Properties predicted by machine learning:

[ML-r²SCAN] Ac₂CdOsO₆ (space group Fm-3m): κ_min = 0.89 W/m·K
[ML-r2SCAN+U] Sr₄MgFeB₂SbO₁₂ (space group P-1): κ_min = 1.53 W/m·K
[ML-r2SCAN+rVV10] As₂Se₂S (space group R-3m): κ_min = 0.592 W/m·K
[ML-r2SCAN+rVV10] Sr₁₃Sn₈Ge₆As₂₂ (space group I-42m): κ_min = 0.467 W/m·K
[ML-r²SCAN] SrIr₄Pb₆ (space group I-42m) (remark: probably metallic, and in good metals electrons carry most of the heat): κ_min = 0.472 W/m·K
[ML-r²SCAN] La₅MgGa₄ (space group Imm2) (remark: probably metallic, and in good metals electrons carry most of the heat): κ_min = 0.462 W/m·K
[ML-r²SCAN] K₃GaF₆ (space group Fm-3m): κ_min = 0.755 W/m·K
[ML-r²SCAN] NiTi₂S₄ (space group Imm2) (remark: probably metallic, and in good metals electrons carry most of the heat): κ_min = 1.12 W/m·K
[ML-r²SCAN] HfZr₅Si₅ (space group I4₁/a) (remark: probably metallic, and in good metals electrons carry most of the heat): κ_min = 1.13 W/m·K
[ML-r2SCAN+U] SrV₃O₈ (space group C2/m): κ_min = 1.13 W/m·K
[ML-r2SCAN+U] La₃Mn₂As₃O₁₄ (space group R-3m): κ_min = 1.43 W/m·K
[ML-r2SCAN+rVV10] SrCaHgSbP (space group P2₁): κ_min = 0.465 W/m·K
[ML-r²SCAN] AuSeS (space group Pmn21) (remark: probably metallic, and in good metals electrons carry most of the heat): κ_min = 0.381 W/m·K
[ML-r²SCAN] V₄OC₂P (space group P-6m2) (remark: probably metallic, and in good metals electrons carry most of the heat): κ_min = 2.24 W/m·K
[ML-r²SCAN] Cu₂MnGeTe₂S₂ (space group C2): κ_min = 0.597 W/m·K
[ML-r²SCAN] GaZr₂NbCu₂ (space group P4mm) (remark: probably metallic, and in good metals electrons carry most of the heat): κ_min = 0.85 W/m·K